Estimates, from a fitted model

Columns: ML-estimated volume resistivity [μΩ·cm]; ML-estimated highest Raman-active frequency [cm⁻¹]
Ir2InYb, 32.2 200
Be3SnN, 57 774
Mn2Si, 128 417
ZrCrLi, 74 361
AuSi [Pnma, no. 62], 22.6 373
PrNbB4, 29.2 841
Eu2B3Rh, 208 641
TmRu2B2O, 96 847